Estimates, from a fitted model

# ML-estimated lattice parameter c [Å]; ML-estimated volume per atom [Å³]
LiCo0.7Ni0.3O2 (space group R-3m): 17.9, 8.35
Cr2PrCaO6 (space group P4/mmm): 10.9, 11.04
Sr6Ge2H6O13 (space group P3): 7.0, 13.07
Pt1.67Rh0.33P (space group P-62m): 4.28, 14.45
Li3Mg2Ge (space group P63/mmc): 8.3, 17.74
Ba0.8Sr0.2GdCoO4 (space group I4/mmm): 14.1, 13.56
Na2KBe2F7 (space group P-421m): 7.6, 12.98
FeBi2IO4 (space group P4/mmm): 9.6, 17.58
Tl4O7 (space group R-3m): 8.9, 14.14
SrCsCO3F (space group P-6m2): 4.75, 17.67
LuCr6Si6 (space group P6/mmm): 6.8, 13.19
Ho3Co29Si4Al10 (space group P4/nmm): 8.3, 12.54
InGd3Te7Co (space group P63): 6.5, 29.6
Ti2K2As2O (space group I4/mmm): 16.8, 21.6
Sn2TeBr6 (space group P4/mnc): 11.9, 35.0
AgIn3Sr5 (space group P63/mcm): 11.5, 35.1
Hf5SiP3 (space group P63/mcm): 6.4, 17.04
Ga3Ag (space group P42/mnm): 8.1, 18.35
NbSe1.9S0.1 (space group P63/mmc): 16.4, 21.6
H2Se (space group R-3m): 7.0, 17.08
Sn4Si (space group P63/mmc): 11.3, 29.6
Hf0.4Zr0.6 (space group P63/mmc): 7.2, 22.9
Sc2SeN (space group P4/nmm): 11.3, 15.54
Bi2Eu2Ca (space group P-3m1): 8.7, 35.9
BaPrAsS (space group P4/nmm): 19.0, 30.0
Pt0.92Pd0.08Te2 (space group P-3m1): 6.7, 24.3
CdHBr (space group P4/nmm): 7.7, 21.1
AgCdSeF (space group P4/nmm): 10.2, 18.16
GdK3Ge2O7 (space group P63/mcm): 11.7, 16.70
NaBrF6 (space group R-3): 12.4, 14.53
Ba17La4Tb16Zn8O57 (space group I4/m): 9.0, 15.51
Co3Sn2S1.7Se0.3 (space group R-3m): 15.5, 15.69